Approximate values from a learned model for materials that may not exist (not simulated directly)

Formula & Symmetry & Case & Theory & Remark & Result \\
\hline
Mn16GeSi15O48 & P1 & - & ML-HSE06, on the structure from r²SCAN+U & - & optical dielectric constant 2.96 \\
Fm-3m Rh2P(110) on I4/mcm KN3(100) & - & - & ML-r²SCAN+rVV10 with HSE06 band edges & this method failed a lab check & electron Schottky barrier 2.70 eV \\
uranium iron germanide UFe2Ge2 & I4/mmm & (001) face & ML-RPBE & - & Ead of N using RPBE -0.85 eV \\
Fr-Ra-Sr-Bi compound Fr2RaSrBi2 & Pmc21 & - & ML-r²SCAN+rVV10 & - & effective mass of holes 0.90 m₀ \\
CdGdNaIBr5 & P-1 & - & ML-r²SCAN+rVV10 & - & electron band mass 13.5 m₀ \\
SiO2/HfO2 (amorphous, oxide dipole layer with Ag/Ta = 75/25) & - & - & ML-r2SCAN & a learned potential made the glass; this method failed a lab check; the HfO2 is largely crystalline & threshold voltage shift -0.857 V \\
platinum(001)/carbon(001) (diamond structure) interface & - & - & ML-r²SCAN+rVV10 with HSE06 band edges & - & electron Schottky barrier 4.50 eV \\
GaSb/In0.625Al0.375Sb on In0.25Al0.75Sb(001) & - & - & ML-HSE06 with spin–orbit coupling & this method failed a lab check & conduction band offset Ec(In0.625Al0.375Sb) − Ec(GaSb) 0.39 eV \\
Rb2HgI4 & P21/m & (110) surface, from the bulk band edges & ML-r²SCAN+rVV10 & - & ionization potential (IP) 5.74 eV \\
KBN2H6 & P21 & nitrogen vacancy defect (VN) & ML-r²SCAN with HSE06 band edges & further charges may be stable & ε(0/1−) − Ev 4.65 eV \\
Ga0.0625Al0.9375Sb/Ga0.375In0.625Sb, strained to In0.25Al0.75Sb (001) & - & - & ML-HSE06 with spin–orbit coupling & this method failed a lab check & valence band offset Ev(Al0.9375Ga0.0625Sb) − Ev(In0.625Ga0.375Sb) -0.46 eV \\
Ir & Fm-3m & isolated Pt solute atom & ML-r2SCAN & - & enthalpy of dissolution of the solute from its elemental form 0.26 eV \\